Estimates for ideal, clean interfaces

When Pnma ZrGe(001) on P63/mmc Co(10-11) is calculated with surrogate r2SCAN+rVV10, the work of interfacial separation is 2.99 J m-2. We ran surrogate r2SCAN+rVV10 on Nb3Au(111) on a titanium aluminide (101) substrate and found that its work of interfacial separation is 3.51 J m-2. When Mo3Ga(110) on a hafnium trisulfide (001) substrate is calculated with surrogate r2SCAN+rVV10 (remark: this method failed a lab check: work of separation), the work of interfacial separation is 2.82 J m-2. When cubic lanthanum(100) on a magnesium scandium sulfide (100) substrate is calculated with surrogate r2SCAN+rVV10 (remark: this method failed a lab check: work of separation), the work of interfacial separation is 2.09 J m-2. When scandium monoselenide (100) on a CaZnF4(101) substrate is calculated with surrogate r2SCAN+rVV10 (remark: this method failed a lab check: work of separation), the work of interfacial separation is 1.08 J m-2. When Fm-3m Na2S(111) on P4/nmm BiOI(001) is calculated with surrogate r2SCAN+rVV10, the work of interfacial separation is 0.26 J m-2. When copper germanide (001) on a calcium tungstate (001) substrate is calculated with surrogate r2SCAN+rVV10 (remark: this method failed a lab check: work of separation), the work of interfacial separation is 0.53 J m-2. When molybdenum disilicide (001) on a Nb2AlC(0001) substrate is calculated with surrogate r2SCAN+rVV10, the work of interfacial separation is 4.91 J m-2. When Fm-3m Pd(111) on P-3m1 CaCd2As2(0001) is calculated with surrogate r2SCAN+rVV10 (remark: this method failed a lab check: work of separation), the work of interfacial separation is 2.1 J m-2. We ran surrogate r2SCAN+rVV10 on trimolybdenum silicide (111) on a t-HfO2(101) substrate (remark: this method failed a lab check: work of separation) and found that its work of interfacial separation is 2.03 J m-2. We ran surrogate r2SCAN+rVV10 on niobium phosphide (001) on a Ba2ZrO4(001) substrate (remark: this method failed a lab check: work of separation) and found that its work of interfacial separation is 1.15 J m-2. When beryllium aluminate (100) on a gadolinium aluminate (110) substrate is calculated with surrogate r2SCAN+rVV10, the work of interfacial separation is 3.02 J m-2. When platinum diselenide (0001) on a chromium aluminum carbide (0001) substrate is calculated with surrogate r2SCAN+rVV10, the work of interfacial separation is 2.36 J m-2. We ran surrogate r2SCAN+rVV10 on Pm-3m HoRh(111) on Cmcm AgCuS(110) (remark: this method failed a lab check: work of separation) and found that its work of interfacial separation is 2.76 J m-2. We ran surrogate r2SCAN+rVV10 on strontium(0001) on a LiGa(110) substrate and found that its work of interfacial separation is 1.26 J m-2. We ran surrogate r2SCAN+rVV10 on Pm-3m Cu3Au(100) on P21 HfZrO4(001) [ferroelectric hafnia (100)] (remark: this method failed a lab check: work of separation) and found that its work of interfacial separation is 1.31 J m-2. When zirconium ditelluride (0001) on a palladium(111) substrate is calculated with surrogate r2SCAN+rVV10, the work of interfacial separation is 1.51 J m-2. We ran surrogate r2SCAN+rVV10 on the osmium(0001)–cubic perovskite-type potassium magnesium fluoride (110) interface (remark: this method failed a lab check: a work of adhesion's change between two substrates) and found that its work of separation (WoS) is 0.56 J m-2. When Zr5Si3(0001) on a tungsten disilicide (110) substrate is calculated with surrogate r2SCAN+rVV10, the work of interfacial separation is 3.9 J m-2. We ran surrogate r2SCAN+rVV10 on the iridium(001)–rutile-type magnesium fluoride (101) interface (remark: this method failed a lab check: a work of adhesion's change between two substrates) and found that its work of separation (WoS) is 0.74 J m-2. We ran surrogate r2SCAN+rVV10 on P63/mmc Cd(10-10) on P63mc AlN(0001)A (remark: this method failed a lab check: work of separation) and found that its work of interfacial separation is 2.03 J m-2. When Fd-3m C(100) on I4/mmm Sr2ZnN2(001) is calculated with surrogate r2SCAN+rVV10, the work of interfacial separation is 1.36 J m-2. We ran surrogate r2SCAN+rVV10 on I41md TaP(001) on P63mc ZnO(11-20) (remark: this method failed a lab check: work of separation) and found that its work of interfacial separation is 3 J m-2. When Hf3Te2(001) on a HoHg(111) substrate is calculated with surrogate r2SCAN+rVV10, the work of interfacial separation is 1.25 J m-2.